Predictions of a model fitted to DFT for materials that may not exist (not simulated directly)

When amorphous Ti55La38N7 oxide is calculated with ML-r2SCAN+rVV10 (remark: a learned potential made the glass), the formation energy is -3.48 eV per atom. We ran ML-r2SCAN+rVV10 on a-HfO2–Al2O3 (98.5 mol% HfO2, 1.5 mol% Al2O3) (remark: a learned potential made the glass) and found that its formation energy is -3.71 eV per atom. When Fe63Al20B17 amorphous alloy (at.%) is calculated with ML-DFT-r2SCAN (remark: a learned potential made the glass), the formation energy is -0.04 eV per atom. We ran ML-DFT-r2SCAN on Fe66Co22B9P3 amorphous alloy (at.%) (remark: a learned potential made the glass) and found that its formation energy is 0.03 eV per atom. We ran ML-r2SCAN+rVV10 on a-Al0.86Si0.14O1.2N0.25 (remark: a learned potential made the glass) and found that its formation energy is -2.82 eV per atom. We ran ML-r2SCAN+rVV10 on a-Al2O3–CaO (72.4 mol% Al2O3, 27.6 mol% CaO) (remark: a learned potential made the glass) and found that its formation energy is -3.26 eV per atom. When a-As33S67 (at.%) is calculated with ML-r2SCAN+rVV10 (remark: a learned potential made the glass), the formation energy is -0.03 eV per atom. We ran ML-r2SCAN+rVV10 on a-Nb2O5–Ta2O5–La2O3 (48 mol% Nb2O5, 45 mol% Ta2O5, 7 mol% La2O3) (remark: a learned potential made the glass) and found that its formation energy is -2.99 eV per atom. When a-Ta2O5–PbO–SiO2 (57.5 mol% Ta2O5, 25.2 mol% PbO, 17.3 mol% SiO2) is calculated with ML-r2SCAN+rVV10 (remark: a learned potential made the glass), the formation energy is -2.86 eV per atom. We ran ML-r2SCAN+rVV10 on a-B60C6H23N11 (density 1.759 g/cm³) (remark: a learned potential made the glass) and found that its formation energy is -0.11 eV per atom. We ran ML-r2SCAN+rVV10 on amorphous Si79Al15B6 oxynitride with 79% N (remark: a learned potential made the glass) and found that its formation energy is -1.44 eV per atom. When a-Ga2O3–Al2O3 (61 mol% Ga2O3, 39 mol% Al2O3) is calculated with ML-r2SCAN+rVV10 (remark: a learned potential made the glass), the formation energy is -2.46 eV per atom. We ran ML-r2SCAN+rVV10 on a-C38H4Si58 (density 2.234 g/cm³) (remark: a learned potential made the glass) and found that its formation energy is 0.32 eV per atom. When a-Sn20Ga8S72 (at.%) is calculated with ML-r2SCAN+rVV10 (remark: a learned potential made the glass), the formation energy is -0.28 eV per atom. When a-Ta18Ge10As62S10 (at.%) is calculated with ML-r2SCAN+rVV10 (remark: a learned potential made the glass), the formation energy is -0.22 eV per atom. When a-Sb19C34Se19S28 (at.%) is calculated with ML-r2SCAN+rVV10 (remark: a learned potential made the glass), the formation energy is -0.13 eV per atom. When amorphous Y46Zr29Ti25 oxide is calculated with ML-r2SCAN+rVV10 (remark: a learned potential made the glass), the formation energy is -3.70 eV per atom. When a-Si0.96Zr0.04O1.53N0.31 is calculated with ML-r2SCAN+rVV10 (remark: a learned potential made the glass), the formation energy is -2.60 eV per atom. When amorphous Al70Ag16Sr14 oxynitride with 45% N is calculated with ML-r2SCAN+rVV10 (remark: a learned potential made the glass), the formation energy is -2.09 eV per atom. We ran ML-r2SCAN+rVV10 on amorphous Zr53Y36Si11 oxide (remark: a learned potential made the glass) and found that its formation energy is -3.67 eV per atom. When a-SiO2–Ga2O3 (94.7 mol% SiO2, 5.3 mol% Ga2O3) is calculated with ML-r2SCAN+rVV10 (remark: a learned potential made the glass), the formation energy is -2.87 eV per atom. We ran ML-r2SCAN+rVV10 on a-N20Si80 (density 2.456 g/cm³) (remark: a learned potential made the glass) and found that its formation energy is -0.12 eV per atom. We ran ML-DFT-r2SCAN on amorphous Fe67Hf18Co8W7 (remark: a learned potential made the glass) and found that its formation energy is 0.09 eV per atom. We ran ML-r2SCAN+rVV10 on a-Ge12As13Sb4Te71 (at.%) (remark: a learned potential made the glass) and found that its formation energy is 0.09 eV per atom.